(10$\bar{1}$0) AuAc$_3$SiSe$_7$ surface (P6$_3$, #173); ML-r2SCAN+rVV10; surface energy 0.70 J/m²
Se$_{17}$H$_{22}$F$_2$O$_2$ (P1, #1); ML-r2SCAN+rVV10; formation energy -0.34 eV per atom